# Estimates from a network trained on simulations (not calculations)

Calculations on Ni₃VTe₂S₂ (space group Cmm2) with ML-r2SCAN meta-GGA yield an energy of formation of -0.48 eV/atom.

With ML-r2SCAN meta-GGA, we obtain for Zn₁₀GaAg (space group P-62m) an energy of formation of 0.05 eV/atom.

With ML-r2SCAN meta-GGA, we obtain for La₂ZnPdO₆ (space group R-3) an energy of formation of -2.42 eV/atom.

With ML-r²SCAN+rVV10, we obtain for Cs12Ag5BiCuGa5Te20Se4 (space group F222) an energy of formation of -0.74 eV/atom.

With ML-r²SCAN+rVV10, we obtain for Ca₂SnBiP (space group P2₁/m) an energy of formation of -0.85 eV/atom.

Calculations on VRhInPt (space group Pmmm) with ML-r2SCAN meta-GGA yield an energy of formation of -0.48 eV/atom.

With ML-r²SCAN+rVV10, we obtain for Cu₂SbTe₃ (space group Immm) an energy of formation of -0.02 eV/atom.

With ML-r2SCAN meta-GGA, we obtain for BaRhIrB₂ (space group I-4m2) an energy of formation of -0.63 eV/atom.